# Output of a DFT surrogate for materials that may not exist (not calculations)

With ML-HSE06 hybrid DFT, we obtain for K₄Cu₃PdF₁₂ in No. 229 an estimated band-gap energy of 1.5 eV.
Calculations on Ca₆GeAu₂Te₃ in No. 12 with ML-r²SCAN+rVV10 yield a G-modulus of 23 GPa.
With ML-r²SCAN with hybrid band edges, we obtain for the InGaSb₂–Ta₀.₈Zr₀.₂O₂.₄ interface (remark: a learned potential made the glass; this method failed a lab check) a conduction-band offset ΔE_c (insulator minus the semiconductor) of 2.1 eV.
With ML-r2SCAN meta-GGA, we obtain for ZrNi₃ in No. 139 a Drude plasma frequency of 3.6 eV.